# Properties predicted by machine learning for possibly hypothetical materials (not calculations)

When AgBiGe2Se4 in Cm is calculated with ML-r2SCAN+rVV10, the hole effective mass mp* is 0.40 m_e.
When NiTeS2 in #166 is calculated with ML-DFT-r2SCAN, the ΔHf is -0.18 eV/atom.
When a neutral missing molybdenum atom in Ta6MoCr in #139 (Mo-rich) is calculated with ML-DFT-r2SCAN, the energy of formation is 3.21 eV.
When a magnesium dopant on a bismuth site in Bi2S3 (bismuth(III) sulfide) in #159 (in the growth that favours it most) is calculated with ML-r2SCAN+rVV10 with HSE06 band edges (remark: further charges may be stable), the energy of defect formation with the Fermi level at the gap centre is 0.68 eV.